Machine-learning estimates, not calculations

{"compound": "InGaAs2 (112) [zincblende (110)] covered by TmTl (110)", "method": "surrogate r²SCAN+rVV10", "remark": "this method failed a lab check: work of separation", "interface separation energy [J/m^2]": 1.5}
{"compound": "P63/mmc Ti2AlC(0001) on Pna21 ZnGeN2(010)", "method": "surrogate r²SCAN+rVV10", "remark": "this method failed a lab check: work of separation", "interface separation energy [J/m^2]": 3.9}
{"compound": "ThTe (100) covered by Pd20Te7 (01-12)", "method": "surrogate r²SCAN+rVV10", "interface separation energy [J/m^2]": 4}
{"compound": "ZnRh2O4 (100) covered by LaS (100)", "method": "surrogate r²SCAN+rVV10", "remark": "this method failed a lab check: work of separation", "interface separation energy [J/m^2]": 4.3}
{"compound": "Pm-3m NdHg(110) on Pm-3m ZrRh3(100)", "method": "surrogate r²SCAN+rVV10", "interface separation energy [J/m^2]": 3.5}
{"compound": "LaRh (010) covered by ZrB2 (11-20)", "method": "surrogate r²SCAN+rVV10", "interface separation energy [J/m^2]": 2.7}
{"compound": "YSb (100) covered by fcc Co (111)", "method": "surrogate r²SCAN+rVV10", "interface separation energy [J/m^2]": 2.4}
{"compound": "R-3m RbLaSe2(0001) on R-3m Bi4Te3(10-14)", "method": "surrogate r²SCAN+rVV10", "interface separation energy [J/m^2]": 0.3}
{"compound": "TmMg (100) covered by CuAl2 (211)", "method": "surrogate r²SCAN+rVV10", "interface separation energy [J/m^2]": 2.9}
{"compound": "AgTcO4 (001) covered by hexagonal MoS2 (0001)", "method": "surrogate r²SCAN+rVV10", "interface separation energy [J/m^2]": 0.3}
{"compound": "Re (0001) covered by Ru (10-11)", "method": "surrogate r²SCAN+rVV10", "interface separation energy [J/m^2]": 6.2}
{"compound": "ZnSb (001) covered by TmMg (100)", "method": "surrogate r²SCAN+rVV10", "remark": "this method failed a lab check: work of separation", "interface separation energy [J/m^2]": 2.3}
{"compound": "BaNb2O6 (021) covered by YB2 (11-20)", "method": "surrogate r²SCAN+rVV10", "remark": "this method failed a lab check: work of separation", "interface separation energy [J/m^2]": 1.7}
{"compound": "Mo (100) covered by Nb3Sn (111)", "method": "surrogate r²SCAN+rVV10", "interface separation energy [J/m^2]": 4.7}
{"compound": "Ta (110) covered by ScPt (110)", "method": "surrogate r²SCAN+rVV10", "interface separation energy [J/m^2]": 4}
{"compound": "VB (010) covered by TaN (10-11) (P-6m2)", "method": "surrogate r²SCAN+rVV10", "interface separation energy [J/m^2]": 4.6}